Approximate values: calculated results with some random noise added.

For the crystalline V3TaN4/ZrO2 interface (remark: a learned potential made the glass; doubtful), the approximate r2SCAN with HSE06 band edges hole barrier is 3.63 eV.
The short answer is that the approximate dielectric-dependent hybrid + SOC electron barrier from the first layer into the second for the β-Al0.25In0.25Ga1.5O3/β-Ga2O3 interface, pseudomorphic on β-Al0.25Ga1.75O3(010) is -0.13 eV.
The approximate r2SCAN+rVV10 with HSE06 band edges data give the conduction offset (film less substrate) for Ia-3 Pr2O3(110) on Fm-3m K2SiF6(110) (remark: 4f levels left out) as about -0.92 eV.
In the approximate DFT-r2SCAN description of migration of the As_Si–Va_Si pair in NiSi (nickel monosilicide) (Pnma, orthorhombic, orthorhombic), the upper bound on the migration barrier (in all three dimensions) is 2.2 eV.
Result for P_N at the AlN/GaN(0001) interface (2.85×10¹⁴ per cm²), approximate DFT-HSE06 level, segregation energy (from the interior of GaN): about -0.02 eV.
In the case of Te in place of Ge or Si at the interface of Ge on Si(110) (0.8×10¹⁴ per cm²), the segregation energy (from the interior of Ge) from approximate DFT-r2SCAN is 0.07 eV.
As for Ag_i diffusion in HfZrO4 (hafnium zirconate) (Pc, monoclinic, ordered ferroelectric, q = +1), the migration barrier (along [1 0 0]) with approximate DFT-r2SCAN comes out at 1.3 eV.
The approximate DFT-HSE06 data give the binding energy (positive if they attract) (between neutral defects) for Ga on Zn's site next to Na on Zn's site in wurtzite ZnO (P63mc) (remark: a level of Na_Zn may be missing) as about 3.09 eV.
Using approximate DFT-HSE06, we find that the metastable transition level below conduction band (-6/-7) for the La_Zr–W_Hf pair in HfZrO4 (hafnium zirconate) (Pc, monoclinic, an ordered alloy) (remark: La_Zr–W_Hf(-7) may not be converged; some electrons of La_Zr–W_Hf(-7) may be the host's own; the host may rearrange around La_Zr–W_Hf(-7)) is 0.00 eV.
Result for Al_Ge or Al_Si at the interface between Si and the Si0.75Ge0.25(001) substrate (1.66×10¹⁴ per cm²) (remark: the alloy is an ordered stand-in), approximate DFT-r2SCAN level, partition energy (inside Si less inside Si0.75Ge0.25): 0.1 eV.
Note that the approximate DFT-r2SCAN segregation energy (from the interior of In0.5Al0.5P) for Fe_Al, Fe_Ga or Fe_In at the In0.5Al0.5P/In0.5Ga0.5P(001) interface (1.55×10¹⁴ per cm²) is -0.06 eV.
